Approximate values: calculated results with some random noise added.

According to approximate r²SCAN (Ansatz, unrelaxed), the change in electron Schottky barrier height for B for Si in plane 3 (site 1, with 4 Si as neighbours) at a contact of amorphous Ti0.50Si0.50 on Si, sample 21 equals about 0.59 eV.
This section concerns sample 6 of the Si0.5Ge0.5/amorphous Ti0.50(Si,Ge)0.50 junction with P in place of Si at site 3 of plane 1 (adjacent to 4 Ti and 2 Si), whose change in electron Schottky barrier height in approximate r²SCAN (VASP, unrelaxed, k points: 2) is about -0.1 eV.
If you need the change in electron Schottky barrier height for Sn for Si in the film (site 22, with 8 Ti and 2 Si as neighbours) at a contact of amorphous Ti0.50Si0.50 on Si, wide sample 4, approximate r²SCAN (VASP, relaxed) gives about -0.10 eV.
For the change in electron Schottky barrier height for substitutional Al on Si site 3 of plane 2, with 4 Si nearest neighbors, in sample 1 of an amorphous Zr0.50Si0.50 contact to Si, the approximate HSE06 + spin-orbit coupling value is about 0.22 eV.
The approximate HSE06 (VASP, unrelaxed) change in electron Schottky barrier height for Ga in place of Ge in the film of an a-Ti0.50(Si,Ge)0.50-on-Si0.5Ge0.5 contact (site 15 of wide sample 4, coordination 5 Ti + 2 Ge + 2 Si) is about -0.03 eV.
Question: For Ga for Ge in plane 3 (site 3, with 2 Ge and 2 Si as neighbours) at a contact of amorphous Ti0.50(Si,Ge)0.50 on Si0.5Ge0.5, sample 10, what is the change in electron Schottky barrier height in approximate r²SCAN (VASP, relaxed)? Answer: about 0.4 eV.
The predicted change in electron Schottky barrier height for sulfur incorporated interstitially in an amorphous Ti0.50(Si,Ge)0.50 film contacting Si0.5Ge0.5 (site 3 of sample 10, with 3 titanium, 1 germanium and 3 silicon neighbors), using approximate HSE06 + spin-orbit coupling, is 0.08 eV.
For the change in electron Schottky barrier height of a substitutional gallium impurity at the a-Ti0.33(Si,Ge)0.67-on-Si0.5Ge0.5 contact (sample 3, atomic plane 1, Si site 1, first shell of 1 Ge and 3 Si), approximate r²SCAN (VASP, relaxed, force limit: 0.01) yields about 0.4 eV.
Our approximate HSE06 + spin-orbit coupling estimate of the change in electron Schottky barrier height for a substitutional tin impurity at the a-Ti0.33(Si,Ge)0.67-on-Si0.5Ge0.5 contact (sample 4, atomic plane 4, Si site 1, first shell of 1 Ge and 3 Si) is about -0.06 eV.
The approximate HSE06 + spin-orbit coupling data give the change in electron Schottky barrier height for substitutional In on Ge site 3 of plane 1, with 2 Ge and 2 Si nearest neighbors, in sample 7 of an amorphous Ti0.50(Si,Ge)0.50 contact to Si0.5Ge0.5 as about 0.4 eV.
With exchange and correlation described by approximate HSE06 + spin-orbit coupling, the change in electron Schottky barrier height for substitutional As on Si site 2 of plane 4, with 4 Si nearest neighbors, in sample 2 of an amorphous Co0.50Si0.50 contact to Si is -1.08 eV.
Property: change in electron Schottky barrier height; system: substitutional B on Si site 1 of plane 2, with 4 Si nearest neighbors, in sample 3 of an amorphous Co0.50Si0.50 contact to Si; approximate HSE06 + spin-orbit coupling value: 0.32 eV.
Approximate HSE06 + spin-orbit coupling puts the change in electron Schottky barrier height for Al for Si in plane 3 (site 1, with 2 Ge and 2 Si as neighbours) at a contact of amorphous Ti0.50(Si,Ge)0.50 on Si0.5Ge0.5, sample 3 at 0.19 eV.
The approximate HSE06 + spin-orbit coupling prediction for the change in electron Schottky barrier height of B for Si in plane 4 (site 1, with 4 Si as neighbours) at a contact of amorphous Co0.50Si0.50 on Si, sample 3 is about 0.9 eV.
For the change in electron Schottky barrier height of Sb for Ge in plane 2 (site 3, with 1 Ge and 3 Si as neighbours) at a contact of amorphous Ti0.33(Si,Ge)0.67 on Si0.5Ge0.5, sample 1, approximate r²SCAN (VASP, relaxed) yields -0.5 eV.
The table lists the approximate r²SCAN (VASP, unrelaxed, cells: 4) change in electron Schottky barrier height for substitutional Ga on Si site 2 of plane 2, with 4 Si nearest neighbors, in sample 4 of an amorphous Ti0.33Si0.67 contact to Si as about 0.54 eV.
For Sb_Ge at the a-Ni0.50(Si,Ge)0.50/Si0.5Ge0.5 interface (layer 3, site 4, neighbors: 4 Si, sample 2), the change in electron Schottky barrier height at the approximate r²SCAN (VASP, relaxed) level of theory is about -0.49 eV.
For the change in electron Schottky barrier height for the amorphous Ti0.33(Si,Ge)0.67 contact to Si0.5Ge0.5 with Ge replaced by Al at film site 4 (neighbouring atoms 2 Ti, 3 Ge and 1 Si, sample 4), the approximate HSE06 + spin-orbit coupling value is 0.0 eV.
